A fitted model's guesses for known or invented materials (not calculations).

Q: What does ML-HSE06 with spin–orbit coupling give for the Hg<sub>x</sub>Zn<sub>1−x</sub>Te (x = 0.5625)/MgS<sub>1−x</sub>Se<sub>x</sub> (x = 0.8125) heterojunction on a (001) MgS<sub>0.125</sub>Te<sub>0.875</sub> substrate (remark: this method failed a lab check)?
A: The electron barrier from the first layer into the second is 0.9 eV.

Q: What does ML-HSE06 hybrid DFT give for Si<sub>20.8</sub>Y<sub>12</sub>Ti<sub>2.5</sub>O<sub>64.7</sub> glass (remark: a learned potential made the glass)?
A: The predicted gap with tail states is 4.9 eV.